Approximate values: calculated results with some random noise added.

Approximate DFT (r2SCAN) segregation energy E_seg from the GaN interior for Zn incorporated on Al or Ga sites at the AlN/GaN(0001) heterojunction interface (sheet concentration of 2.85×10¹⁴ atoms/cm²): about -0.03 eV.
The binding energy (energy cost of separating the pair) for Sn_Si^0 + K_i^+ -> (Sn_Si-K_i)^+ for Si-site Sn complexed with interstitial K (Sn_Si–K_i) in alpha-quartz silicon(IV) oxide (P3221, no. 154), according to approximate DFT (r2SCAN), is 0.2 eV.
Approximate r2SCAN with HSE06 band edges | the Tl/β-Ga2O3(100) interface (remark: this method failed its lab check) | n-type barrier height | about 0.30 eV
The short answer is that the approximate HSE06 + SOC energy of segregation from the bulk for B for Si in plane 2 (site 1, with 4 Si as neighbours) at a contact of amorphous Ti0.50Si0.50 on Si, sample 23 is -1.06 eV.
The change in the band offsets of In0.5Ga0.5P relative to GaAs for Sb in place of As or P at the interface of In0.5Ga0.5P on GaAs(001) (1.56×10¹⁴ per cm²), according to approximate DFT (r2SCAN), is -0.01 eV.
For Mg incorporated on Ga or In sites at the In0.25Ga0.75As/GaAs(001) heterojunction interface (sheet concentration of 0.78×10¹⁴ atoms/cm²), we find the approximate DFT (r2SCAN) segregation energy E_seg from the In0.25Ga0.75As interior to be 0.1 eV.
In this work, the CBO (SnSe2 − PtTeS) for a vertical SnSe2/PtTeS heterostructure of monolayers at the approximate r2SCAN+rVV10 with HSE06 band edges level is about -0.13 eV.
The approximate r2SCAN+rVV10 separation work for YNiBi(110) on a Mg2Si(110) substrate is 1.7 J m-2.
Q: What is the approximate r2SCAN (VASP, relaxed) energy of segregation from the bulk for antimony replacing silicon at site 4 (surrounded by 1 Co and 4 Si) in atomic plane 2 of sample 2 of an amorphous Co0.50Si0.50 contact on silicon? A: about -0.84 eV.
For the binding energy (energy cost of separating the pair) for F_O^+ + Li_Zn^0 -> (F_O-Li_Zn)^+ of O-site F complexed with Zn-site Li (FO–LiZn) in indium gallium zinc oxide (P2/m, no. 10, ordered arrangement of the alloy atoms), approximate hybrid DFT (HSE06) yields about 0.23 eV.
Entry for substitutional B on Ge or Si sites at the Si0.75Ge0.25/Si(110) interface (sheet concentration of 1.19×10¹⁴ atoms/cm²) (remark: the alloy is an ordered stand-in): approximate hybrid DFT (HSE06) E_rel (Si site, Si0.75Ge0.25 atomic layer 2, main interface site = 0) = about 0.01 eV.
